Surrogate-model predictions:

compound; space group; case; functional; remark; result
amorphous 87SiO2·13TiO2; -; -; ML-r²SCAN with HSE06's shift; "a learned potential made the glass; this method failed a lab check"; estimated Tauc gap energy ET 5.14 eV
c-BN (001) covered by PtGa2; -; -; ML-r²SCAN with HSE06 band edges; this method failed a lab check; n-type Schottky barrier height 3.33 eV
Hf6AlGaNi8; Pbam; -; ML-r²SCAN; -; estimated Eg 0.00 eV
PbSnV2O8 (001) surface; C2/m; from the bulk band edges; ML-HSE06; -; IP 6.67 eV
Ca2GdSbO6; R3; -; ML-r²SCAN+U; -; bulk modulus K 132 GPa
amorphous Hf28Se67Te5; -; -; ML-r²SCAN+rVV10; a learned potential made the glass; Young modulus 37.7 GPa
Na3Cd2FeO6; C2/m; -; ML-r²SCAN+U+rVV10; without LO-TO splitting; ω_max(Γ) 551 1/cm
amorphous Si0.6Sr0.4O1.029N0.381; -; -; ML-r²SCAN; a learned potential made the glass; form. energy -2.58 eV atom⁻¹
Li6CoGa2 (10-14) surface; R-3m; -; ML-r²SCAN; -; workfunction 2.86 eV
Ba3TaAs3O; Pnma; -; ML-r²SCAN+rVV10; -; isotope-pure κph at T = 300 K, averaged over directions (BTE, r2SCAN) 2.10 W/m·K
Cd0.25Mg0.75S0.1875Se0.8125/Hg0.25Mg0.75Se on GaAs(001); -; -; ML-HSE06+SOC; this method failed a lab check; electron barrier from Cd0.25Mg0.75S0.1875Se0.8125 into Hg0.25Mg0.75Se -0.48 eV
β-Ga2O3 (100) covered by YAu; -; -; ML-r²SCAN with HSE06 band edges; this method failed a lab check; n-type Schottky barrier height 0.04 eV